Surrogate-model predictions

{"compound": "trigonal MgCl2 (0001) covered by hexagonal close-packed Lu (10-11)", "method": "surrogate r2SCAN+rVV10", "remark": "this method failed a lab check: work of separation", "work of separation per unit area [J/m2]": 0.38}
{"compound": "rhombohedral PdCoO2 (01-12) covered by full-Heusler Co2FeAl (111)", "method": "surrogate r2SCAN+rVV10", "work of separation per unit area [J/m2]": 2.66}
{"compound": "Cd (0001) deposited on TaSi2 (0001) (C40 structure)", "method": "surrogate r2SCAN+rVV10", "remark": "this method has passed no lab check, and failed one on pairs that react", "interface separation energy [J/m2]": 1.88}
{"compound": "cubic BaTe (100) covered by cubic YPt3 (111)", "method": "surrogate r2SCAN+rVV10", "remark": "this method failed a lab check: work of separation", "work of separation per unit area [J/m2]": 1.29}
{"compound": "B2 SmRh (110) covered by hexagonal Nb3Se4 (10-10)", "method": "surrogate r2SCAN+rVV10", "work of separation per unit area [J/m2]": 2}
{"compound": "I-42d CuGaS2(110) on Ama2 Sr2GeSe4(010)", "method": "surrogate r2SCAN+rVV10", "work of separation per unit area [J/m2]": 0.66}
{"compound": "tetragonal Co2B (101) covered by hexagonal Co (10-10)", "method": "surrogate r2SCAN+rVV10", "work of separation per unit area [J/m2]": 4.17}
{"compound": "tetragonal TaMoN (001) covered by cubic ZrRh3 (110)", "method": "surrogate r2SCAN+rVV10", "work of separation per unit area [J/m2]": 2.81}
{"compound": "hexagonal Ta4AlC3 (0001) covered by tetragonal TaRu (101)", "method": "surrogate r2SCAN+rVV10", "work of separation per unit area [J/m2]": 4.86}
{"compound": "body-centered cubic V (111) covered by cubic YH2 (110)", "method": "surrogate r2SCAN+rVV10", "work of separation per unit area [J/m2]": 2.62}
{"compound": "hexagonal Ta4AlC3 (0001) covered by hexagonal Co (0001)", "method": "surrogate r2SCAN+rVV10", "work of separation per unit area [J/m2]": 5.06}
{"compound": "Pt (111) deposited on ZnTiO3 (0001) (ilmenite structure)", "method": "surrogate r2SCAN+rVV10", "remark": "this method failed a lab check: a work of adhesion's change between two substrates", "interface separation energy [J/m2]": 1.18}
{"compound": "rhombohedral SnSb2Te4 (0001) covered by cubic ZrRh3 (111)", "method": "surrogate r2SCAN+rVV10", "remark": "this method failed a lab check: work of separation", "work of separation per unit area [J/m2]": 2.21}
{"compound": "Cmcm ZrSi2(010) on P63/mmc Dy(10-11)", "method": "surrogate r2SCAN+rVV10", "work of separation per unit area [J/m2]": 3.35}
{"compound": "tetragonal InGaAs2 (001) [zincblende (100)] covered by monoclinic ZrTe3 (001)", "method": "surrogate r2SCAN+rVV10", "remark": "this method failed a lab check: work of separation", "work of separation per unit area [J/m2]": 0.4}
{"compound": "Ce (001) deposited on Mg-ended MgB2 (0001) (aluminium diboride structure)", "method": "surrogate r2SCAN+rVV10", "remark": "this method has passed no lab check, and failed one on pairs that react", "interface separation energy [J/m2]": 1.88}
{"compound": "trigonal TiTe2 (0001) covered by hexagonal MgB2 (10-11)", "method": "surrogate r2SCAN+rVV10", "work of separation per unit area [J/m2]": 0.78}
{"compound": "tetragonal MnF2 (101) covered by TaN (10-10) [P-6m2]", "method": "surrogate r2SCAN+rVV10", "remark": "this method failed a lab check: work of separation", "work of separation per unit area [J/m2]": 1.08}
{"compound": "trigonal MgBr2 (0001) covered by InSe (0001) [P63/mmc]", "method": "surrogate r2SCAN+rVV10", "work of separation per unit area [J/m2]": 0.17}
{"compound": "Fm-3m CaO(100) on R-3c NdAlO3(01-12)", "method": "surrogate r2SCAN+rVV10", "work of separation per unit area [J/m2]": 1}
{"compound": "tetragonal CuBSe2 (101) covered by tetragonal Ga2AsP (100) [zincblende (110)]", "method": "surrogate r2SCAN+rVV10", "work of separation per unit area [J/m2]": 1.12}
{"compound": "tetragonal MoO2 (100) covered by hexagonal LiPd (10-11)", "method": "surrogate r2SCAN+rVV10", "work of separation per unit area [J/m2]": 2.42}
{"compound": "hexagonal Mg (10-11) covered by monoclinic Cu6Sn5 (110)", "method": "surrogate r2SCAN+rVV10", "work of separation per unit area [J/m2]": 1.77}
{"compound": "cubic CsPbBr3 (110) covered by monoclinic SrBi2O4 (100)", "method": "surrogate r2SCAN+rVV10", "work of separation per unit area [J/m2]": 0.22}